Estimates, from a fitted model

# ML-estimated band gap [electron-volts]; ML-estimated enthalpy of formation [eV/atom]
Ca₂BGaSe₅: 2.56 -1.23
Ga₀.₉In₀.₁As: 1.26 -0.39
K₀.₈₅Cs₀.₁₅MgAs: 1.30 -0.80
Sn₃P₄: 0.87 -0.15
YbPbIO₂: 2.70 -2.25
ZnGa₀.₅In₀.₅AlS₄: 3.43 -1.10
YH2C2NClF3: 5.38 -1.73
CdHo2Te4: 1.16 -1.26
Cs₃NbW₃O₁₃: 3.36 -2.42
SrNiGeS₄: 1.82 -1.03
KSmMgSe₃: 2.80 -1.80
YCoGe₂O₇: 3.10 -2.32
YbP₂GaO₈: 4.01 -2.88
Co2BiO3 (Pnn2): 1.35 -1.17
Ce₃BO₃N₂: 2.32 -2.84
MgTl9In3Se10: 1.32 -0.53
K₂NbAgO₄: 3.55 -2.06
CsEuGeSe₄: 1.43 -1.25
ZnO0.95Se0.05: 3.07 -1.76
Cu0.52Al0.9Se2.48: 1.42 -0.69
Cd₀.₁Ga₀.₈Sb₀.₉Te₀.₂: 0.69 -0.23
LaCuSe₁.₉₇S₀.₀₃: 1.73 -1.51
Sr₀.₈Ba₀.₂TaO₂N: 2.13 -2.61
Ag₂ZnGeSe₄: 1.61 -0.39
NaGaMo2O6: 1.36 -2.09
NdSr3P3: 1.22 -1.38
LiGa(GeS₃)₂: 3.33 -0.79
SrPt2S3: 1.55 -1.04
Cs₃SSe₄: 1.82 -0.93
ClO₂AsF₆: 4.66 -1.41
HgC₄BrO₄: 3.42 -0.50
EuYCuS₃: 1.93 -1.95